| formula | symmetry | case | theory | remark | result |
|---|---|---|---|---|---|
| Fm-3m NaCl(110) on Pm-3m SrTiO3(110), fit 2 | - | - | ML-r2SCAN+rVV10 with HSE06 band edges | - | band offset VBM(film) − VBM(substrate) -1.25 eV |
| LaZrNi$_{2}$Ge$_{2}$ | P$\bar{3}$m1, trigonal | - | ML-DFT (r2SCAN) | - | predicted VBM–CBM gap 0.00 eV |
| EuZr$_{2}$Ga$_{2}$P$_{3}$Pd$_{3}$ | Pnma, orthorhombic | - | ML-DFT (r2SCAN) | - | ΔH$_{f}$ -1.02 eV atom⁻¹ |
| amorphous 30.7HfO$_{2}$·28.4SiO$_{2}$·27.3ZrO$_{2}$·13.6Al$_{2}$O$_{3}$ | - | - | ML-r2SCAN+rVV10 | a learned potential made the glass | density ρ 5.30 g/cc |
| Ta$_{2}$AlC/InAlAs$_{2}$(110) Schottky contact | - | - | ML-DFT (r2SCAN) | - | interfacial energy 0.90 J m⁻² |
| a-(Ga$_{2}$O$_{3}$)$_{0.61}$(In$_{2}$O$_{3}$)$_{0.39}$ | - | - | ML-DFT (r2SCAN) | a learned potential made the glass | static dielectric constant 13.4 |
| HfO2 | Pbcn | (110) surface, from the bulk band edges | ML-DFT (r2SCAN) | - | ionisation energy 6.75 eV |
| amorphous Y48Si47P5 oxide | - | - | ML-DFT (r2SCAN) | a learned potential made the glass | static dielectric constant 10.3 |
| amorphous 74.5MgO·19.1SnO$_{2}$·6.4Ga$_{2}$O$_{3}$ | - | - | ML-r2SCAN+rVV10 | a learned potential made the glass | Young modulus 129 GPa |
| Mn$_{5}$Pd$_{6}$Al | Immm, orthorhombic | (001) surface plane | ML-RPBE | - | RPBE adsorption energy of H -0.17 eV |
| Ho2CTe | P63/mmc | - | ML-DFT (r2SCAN) | 4f levels left out | predicted VBM–CBM gap 0.00 eV |
| TiMo$_{2}$Al | Fm$\bar{3}$m, cubic | - | ML-DFT (r2SCAN) | - | incompressibility 181 GPa |
| MgIn$_{2}$SiN$_{4}$ | I$\bar{4}$2m, tetragonal | $\mathrm{V_{N}}^{0}$ center, N-rich | ML-DFT (r2SCAN) | - | defect formation enthalpy ΔH$_{f}$ 2.61 eV |
| CaUBi8Se2O21 | P-1 | - | ML-hybrid DFT (HSE06) | - | electronic dielectric constant 4.96 |
| NbMo$_{3}$ | P$\bar{4}$m2, tetragonal | (112) surface plane | ML-DFT (r2SCAN) | - | work function Φ 4.20 eV |
| MgBi$_{2}$O$_{4}$ | Imma, orthorhombic | (100) surface plane | ML-DFT (r2SCAN) | - | ionisation energy 4.74 eV |
| Si2S3 | P-31m | - | ML-r2SCAN+rVV10 | - | predicted VBM–CBM gap 2.43 eV |
| hilgardite-type Ba$_{2}$B$_{5}$O$_{9}$Cl | - | $\mathrm{O_{i}}$ center, in the growth that favours it most | ML-r2SCAN with HSE06 band edges | further charges may be stable | defect formation energy at mid-gap 1.52 eV |
| Gd$_{3}$ScCr$_{3}$BiO$_{12}$ | C2/c, monoclinic | (100) surface plane | ML-r2SCAN+rVV10 | - | ionisation energy 4.37 eV |
| Al$_{35}$VN$_{36}$ | P3m1, trigonal | (11$\bar{2}$2) surface plane | ML-DFT (r2SCAN) | - | surface formation energy 2.44 J m⁻² |
| P-6m2 MoP(0001) on P42/mnm GeO2(100) | - | - | ML-r2SCAN+rVV10 with HSE06 band edges | this method failed a lab check | barrier height Φ$_{Bn}$ 0.26 eV |
| TmHO | Pnma, orthorhombic | (001) surface plane, from the bulk band edges | ML-hybrid DFT (HSE06) | 4f levels left out | ionisation energy 6.19 eV |
| Sr$_{3}$TaP$_{3}$O | R3, rhombohedral | - | ML-r2SCAN+rVV10 | - | mean κ$_{lat}$ at 300 K with no phonon–isotope scattering (r2SCAN phonon BTE) 3.02 W/(m K) |
| SiO$_{2}$/HfO$_{2}$ (amorphous, oxide dipole layer with Li/Ce = 50/50, Li + Ce dose: 10.9×10¹⁴ atoms/cm²) | - | - | ML-DFT (r2SCAN) | a learned potential made the glass; this method failed a lab check; the HfO2 is largely crystalline | V$_{t}$ shift -0.724 V |
| a-HfSiO$_{4}$/Bi$_{3}$Co interface | - | - | ML-DFT (r2SCAN) | a learned potential made the glass; this method failed a lab check | eWF 4.40 eV |
| Cu$_{3}$Sn(021)/CuAl$_{2}$(101) junction, coincidence cell 3 | - | - | ML-r2SCAN+rVV10 | this method failed a lab check | interface separation energy 2.24 J m⁻² |
| Pd$_{2}$Si/6H-SiC(000$\bar{1}$) Schottky contact | - | - | ML-DFT (r2SCAN) | - | interfacial energy 1.84 J m⁻² |
| WPd | Pmma, orthorhombic | W–Pd exchange defect, charge: 0 | ML-DFT (r2SCAN) | - | energy cost of swapping two nearby atoms 1.22 eV |
| NiSi(111)/MgO(100) junction | - | - | ML-r2SCAN+rVV10 | this method failed a lab check | interface separation energy 1.11 J m⁻² |
| Na$_{2}$ZnO | I4/mmm, tetragonal | - | ML-DFT-PBEsol | - | room-temperature resistivity 16.0 μΩ cm |
| Na$_{2}$ScInSe$_{4}$ | P2/m, monoclinic | - | ML-hybrid DFT (HSE06) | - | predicted VBM–CBM gap 1.55 eV |
| SnNb$_{2}$O$_{6}$(100) covered by Fe$_{3}$Si(111) | - | - | ML-r2SCAN+rVV10 with HSE06 band edges | this method failed a lab check | barrier height Φ$_{Bn}$ 0.50 eV |